* amorphous 87SiO2-13Li2O (mol%): ML-r²SCAN with HSE06's shift (remark: a learned potential made the glass; this method failed a lab check) predicted optical gap E_opt from Tauc extrapolation 7.12 eV
* amorphous Si19In52Se29: ML-r²SCAN with HSE06's shift (remark: a learned potential made the glass; this method failed a lab check) predicted optical gap E_opt from Tauc extrapolation 0.51 eV
* amorphous Si0.55Al0.29Y0.16O0.38N0.93: ML-r²SCAN with HSE06's shift (remark: a learned potential made the glass; this method failed a lab check) predicted optical gap E_opt from Tauc extrapolation 4.39 eV
* amorphous As16Te69Se15: ML-r²SCAN with HSE06's shift (remark: a learned potential made the glass; this method failed a lab check) predicted optical gap E_opt from Tauc extrapolation 0.62 eV
* amorphous Ge21Ta22Se57: ML-r²SCAN with HSE06's shift (remark: a learned potential made the glass; this method failed a lab check) predicted optical gap E_opt from Tauc extrapolation 1.67 eV
* amorphous Mg37Ta24Ti22Hf17 oxide: ML-r²SCAN with HSE06's shift (remark: a learned potential made the glass; this method failed a lab check) predicted optical gap E_opt from Tauc extrapolation 4.47 eV
* amorphous 82Y2O3-18La2O3 (mol%): ML-r²SCAN with HSE06's shift (remark: a learned potential made the glass; this method failed a lab check) predicted optical gap E_opt from Tauc extrapolation 5.17 eV
* amorphous Mg30Se41S17Te12: ML-r²SCAN with HSE06's shift (remark: a learned potential made the glass; this method failed a lab check) predicted optical gap E_opt from Tauc extrapolation 1.76 eV
* amorphous 24.2Al2O3-44.7HfO2-31.1SiO2 (mol%): ML-r²SCAN with HSE06's shift (remark: a learned potential made the glass; this method failed a lab check) predicted optical gap E_opt from Tauc extrapolation 5.95 eV
* amorphous Zr86Al14 oxynitride with 20% N: ML-r²SCAN with HSE06's shift (remark: a learned potential made the glass; this method failed a lab check) predicted optical gap E_opt from Tauc extrapolation 3.71 eV
* amorphous Si0.65Ca0.35O1.12N0.354: ML-r²SCAN with HSE06's shift (remark: a learned potential made the glass; this method failed a lab check) predicted optical gap E_opt from Tauc extrapolation 5.52 eV
* amorphous 75.3SiO2-12.4B2O3-12.4ZrO2 (mol%): ML-r²SCAN with HSE06's shift (remark: a learned potential made the glass; this method failed a lab check) predicted optical gap E_opt from Tauc extrapolation 6.23 eV